Neural-network predictions for possibly hypothetical materials:

[ML-r2SCAN] hexagonal AlAsO3(21-30) surface (P63/mmc, no. 194): surface energy = 0.57 J/m2
[ML-r2SCAN+rVV10] rhombohedral UHf4C5(01-15) surface (R-3m, no. 166): surface energy = 2.49 J/m2
[ML-r2SCAN] orthorhombic Zr8Ge5Mo5Ru2N4(012) surface (Pmmm, no. 47): surface energy = 2.05 J/m2
[ML-r2SCAN+rVV10] YCuSi2 (Cmcm), (010) surface: surface energy = 1.58 J/m2
[ML-r2SCAN] tetragonal FrReF8(001) surface (P4/nmm, no. 129): surface energy = 0.05 J/m2
[ML-r2SCAN] Cs2HfO3 (Cmcm), (311) surface: surface energy = 0.46 J/m2
[ML-r2SCAN+rVV10] monoclinic Sr3SbTe6(20-3) surface (P21/m, no. 11): surface energy = 0.41 J/m2
[ML-r2SCAN] trigonal MgCu3(11-22) surface (P3m1, no. 156): surface energy = 1.32 J/m2
[ML-r2SCAN+rVV10] monoclinic ScMnC(10-1) surface (C2/m, no. 12): surface energy = 1.90 J/m2
[ML-r2SCAN] Zr3Tc3H2 (P-4m2), (114) surface: surface energy = 2.07 J/m2
[ML-r2SCAN] tetragonal U2Fe15GeSb13(221) surface (P4/mmm, no. 123): surface energy = 0.67 J/m2
[ML-r2SCAN+rVV10] tetragonal RbNa3MnBi3O8(101) surface (I-42d, no. 122): surface energy = 0.57 J/m2